Estimated by a model fitted to DFT

Within surrogate HSE06, a complex of a cadmium-on-silicon substitution and a phosphorus-on-oxygen substitution (Cd<sub>Si</sub>–P<sub>O</sub>) in hafnon (HfSiO<sub>4</sub>) (remark: shallow levels aren't counted) is found to have a (+1/+2) thermodynamic transition level below the conduction band edge of 5.13 eV.
Within ML-estimated HSE06, a complex of a manganese-on-germanium substitution and a sulfur-on-oxygen substitution (Mn<sub>Ge</sub>–S<sub>O</sub>) in alpha-quartz GeO<sub>2</sub> (remark: shallow levels aren't counted) is found to have a (+2/+3) thermodynamic transition level below the conduction band edge of 4.69 eV.
A complex of a beryllium-on-silicon substitution and a silicon vacancy (Be<sub>Si</sub>–V<sub>Si</sub>) in alpha-quartz SiO<sub>2</sub> (P3<sub>2</sub>21) was studied in surrogate HSE06 (remark: shallow levels aren't counted), where its (-6/-4) thermodynamic transition level below the conduction band edge equals 1.51 eV.
F on Se's site next to Fe on Zn's site in zinc-blende ZnSe (F-43m) was studied in surrogate HSE06 (remark: shallow levels aren't counted), where its (-1/+1) thermodynamic transition level below the conduction band edge equals 0.21 eV.